Estimates from a network trained on simulations (not first-principles results).

We ran ML-r²SCAN with HSE06 band edges on the ZrOs2/Ga2AsP(110) metal-semiconductor junction (remark: this method failed a lab check) and found that its Schottky barrier Φ_n is 0.84 eV.
We ran ML-r²SCAN with HSE06 band edges on RhBi on Si(110) (remark: this method failed a lab check) and found that its Schottky barrier Φ_n is 0.61 eV.
When the V3Sn/H-terminated diamond(100) metal-semiconductor junction is calculated with ML-r²SCAN with HSE06 band edges (remark: this method failed a lab check), the Schottky barrier Φ_n is 4.91 eV.
When the Pt2Sn3/Si(100) metal-semiconductor junction is calculated with ML-r²SCAN with HSE06 band edges (remark: this method failed a lab check), the Schottky barrier Φ_n is 0.71 eV.
We ran ML-r²SCAN with HSE06 band edges on the PtSn/diamond(110) metal-semiconductor junction (remark: this method failed a lab check) and found that its Schottky barrier Φ_n is 4.14 eV.
We ran ML-r²SCAN with HSE06 band edges on the ZrVSi/Cd2SeTe(110) metal-semiconductor junction (remark: this method failed a lab check) and found that its Schottky barrier Φ_n is -0.29 eV.
When the TaAl3/O-terminated diamond(110) metal-semiconductor junction is calculated with ML-r²SCAN with HSE06 band edges (remark: this method failed a lab check), the Schottky barrier Φ_n is 3.11 eV.
When the PdAs2/Ge(100) metal-semiconductor junction is calculated with ML-r²SCAN with HSE06 band edges (remark: this method failed a lab check), the Schottky barrier Φ_n is 0.65 eV.
When the NiSi2/6H-SiC(000-1) metal-semiconductor junction is calculated with ML-r²SCAN with HSE06 band edges (remark: this method failed a lab check), the Schottky barrier Φ_n is 1.05 eV.
When the RhO2/O-terminated diamond(111) metal-semiconductor junction is calculated with ML-r²SCAN with HSE06 band edges (remark: this method failed a lab check), the Schottky barrier Φ_n is 3.75 eV.
When the Cu2As/c-BN(001) metal-semiconductor junction is calculated with ML-r²SCAN with HSE06 band edges (remark: this method failed a lab check), the Schottky barrier Φ_n is 3.39 eV.
When WB on Si(001), with segregated Er is calculated with ML-r²SCAN with HSE06 band edges (remark: this method failed a lab check; 4f levels left out), the Schottky barrier Φ_n is 0.39 eV.
When the Ru2Si/Ge(100) metal-semiconductor junction is calculated with ML-r²SCAN with HSE06 band edges (remark: this method failed a lab check), the Schottky barrier Φ_n is 0.62 eV.
We ran ML-r²SCAN with HSE06 band edges on NiSb on N-terminated diamond(110) (remark: this method failed a lab check) and found that its Schottky barrier Φ_n is 2.32 eV.
We ran ML-r²SCAN with HSE06 band edges on the VP/Ge(100) metal-semiconductor junction (remark: this method failed a lab check) and found that its Schottky barrier Φ_n is 0.64 eV.
When the EuSi2/Si(100) metal-semiconductor junction, with Sb segregated at the interface is calculated with ML-r²SCAN with HSE06 band edges (remark: this method failed a lab check), the Schottky barrier Φ_n is 0.42 eV.
When the La3In/BeTe(001) metal-semiconductor junction is calculated with ML-r²SCAN with HSE06 band edges (remark: this method failed a lab check), the Schottky barrier Φ_n is 0.98 eV.
When LaZn5 on 3C-SiC(110) is calculated with ML-r²SCAN with HSE06 band edges (remark: this method failed a lab check), the Schottky barrier Φ_n is 0.68 eV.
We ran ML-r²SCAN with HSE06 band edges on Ir on O-terminated diamond(111) (remark: this method failed a lab check) and found that its Schottky barrier Φ_n is 3.60 eV.
We ran ML-r²SCAN with HSE06 band edges on the InP3/6H-SiC(0001) metal-semiconductor junction (remark: this method failed a lab check) and found that its Schottky barrier Φ_n is 0.50 eV.
We ran ML-r²SCAN with HSE06 band edges on the α-FeSi2/GaN(0001) metal-semiconductor junction (remark: this method failed a lab check) and found that its Schottky barrier Φ_n is 0.74 eV.
When the VB2/AlGaN2(000-1) metal-semiconductor junction is calculated with ML-r²SCAN with HSE06 band edges (remark: this method failed a lab check), the Schottky barrier Φ_n is 1.65 eV.
We ran ML-r²SCAN with HSE06 band edges on the NbPt2/AlGaN2(0001) metal-semiconductor junction (remark: this method failed a lab check) and found that its Schottky barrier Φ_n is 1.83 eV.
When the ZrGa/BeTe(001) metal-semiconductor junction is calculated with ML-r²SCAN with HSE06 band edges (remark: this method failed a lab check), the Schottky barrier Φ_n is 1.75 eV.
We ran ML-r²SCAN with HSE06 band edges on the HfNi2Si2/GaN(0001) metal-semiconductor junction (remark: this method failed a lab check) and found that its Schottky barrier Φ_n is 0.26 eV.
We ran ML-r²SCAN with HSE06 band edges on La2Ni3 on InAlP2(001) (remark: this method failed a lab check) and found that its Schottky barrier Φ_n is 0.74 eV.
When the Y2In/AlSb(110) metal-semiconductor junction is calculated with ML-r²SCAN with HSE06 band edges (remark: this method failed a lab check), the Schottky barrier Φ_n is 0.67 eV.
We ran ML-r²SCAN with HSE06 band edges on the Hf4CuSi4/GaN(000-1) metal-semiconductor junction (remark: this method failed a lab check) and found that its Schottky barrier Φ_n is 0.63 eV.
When the ErPt3/AlN(0001) metal-semiconductor junction is calculated with ML-r²SCAN with HSE06 band edges (remark: this method failed a lab check; 4f levels left out), the Schottky barrier Φ_n is 2.90 eV.
When the TiAl2/β-Ga2O3(100) metal-semiconductor junction is calculated with ML-r²SCAN with HSE06 band edges (remark: this method failed a lab check), the Schottky barrier Φ_n is 0.04 eV.
When the Pt3Sn/β-Ga2O3(001) metal-semiconductor junction is calculated with ML-r²SCAN with HSE06 band edges (remark: this method failed a lab check), the Schottky barrier Φ_n is 1.13 eV.
When YPt2 on 4H-SiC(000-1) is calculated with ML-r²SCAN with HSE06 band edges (remark: this method failed a lab check), the Schottky barrier Φ_n is 1.08 eV.